* (120) CoCrO3 surface in Pna21: ML-r2SCAN+U ionization energy 5.60 eV
* CaGe7P12 in R-3: ML-r2SCAN meta-GGA electron effective mass 0.81 m_e
* Sr8Ga16S31 in P1: ML-r2SCAN meta-GGA ε_inf 5.08
* YCrSbO6 in P42nm: ML-r2SCAN+U formation enthalpy -2.44 eV per atom
* Ti2AlSn3 in Amm2: ML-r2SCAN meta-GGA plasma frequency ω_p 2.76 eV
* Mo(110) bonded to GaPO4(01−12) (berlinite type): ML-r2SCAN+rVV10 with HSE06 band edges n-type Schottky barrier height 2.47 eV
* a-Hf0.7Ti0.3O2–1L-WSe2 interface: ML-r2SCAN with hybrid band edges (remark: a learned potential made the glass; this method failed a lab check) ΔE_c (barrier for electrons) 0.72 eV
* Y18Te9Ru2Au in P63/mmc: ML-r2SCAN+rVV10 estimated band-gap energy 0.00 eV
* Cmcm VB(010) on I-42d CuBSe2(110): ML-r2SCAN+rVV10 with HSE06 band edges (remark: this method failed a lab check) n-type Schottky barrier height 1.48 eV
* ZrPd3 in contact with 4H-SiC(000-1): ML-r2SCAN with HSE06 band edges (remark: this method failed a lab check) n-type Schottky barrier height 1.22 eV
* LaBi7Ti6O24 in P1: ML-r2SCAN meta-GGA effective hole mass 4.4 m_e
* (001) TiSi2 surface in Fddd: ML-r2SCAN meta-GGA workfunction 3.64 eV
* Cs2Co7B8 in P42/m: ML-r2SCAN meta-GGA B_0 104 GPa
* Sr2SmF7 in P21/c, single Sm ↔ Sr site swap, charge: 0: ML-r2SCAN meta-GGA formation energy of a close antisite pair 0.67 eV
* amorphous Hf89Pr11 oxynitride with 50% N: ML-r2SCAN with HSE06's shift (remark: a learned potential made the glass; this method failed a lab check) estimated band gap energy by the Tauc method 3.20 eV
* BiCuS2(001) on a Ca2PI(0001) substrate: ML-r2SCAN+rVV10 (remark: this method failed a lab check) ideal work of separation (W_sep) 0.24 J/m²
* (0001) CaPIr2Pt surface in P3m1: ML-r2SCAN meta-GGA specific surface energy 1.38 J/m²
* PrNi2 in Imma: ML-r2SCAN meta-GGA plasma energy ħω_p (r2SCAN) 2.97 eV
* Li4HfTe4 in I-42m: ML-r2SCAN+rVV10 (remark: without LO-TO splitting) highest Γ-point phonon frequency 351 1/cm
* junction between InGaAs (In content 68.75%) and InGaSb (In content 18.75%), coherently strained to (110)-oriented GaSb: ML-HSE06 with spin–orbit coupling (remark: this method failed a lab check) band offset CBM(second layer) − CBM(first layer) 0.96 eV
* Ca2SnSiAs4 in C2/c: ML-r2SCAN meta-GGA estimated band-gap energy 0.83 eV
* LaCo5In2 in I4/mmm: ML-r2SCAN meta-GGA estimated band-gap energy 0.00 eV
* Cd2Cr3IrS8 in P4332: ML-r2SCAN meta-GGA effective hole mass 3.4 m_e
* Ti(0001) on a SrZnF4(001) substrate: ML-r2SCAN+rVV10 (remark: this method failed a lab check) ideal work of separation (W_sep) 2.42 J/m²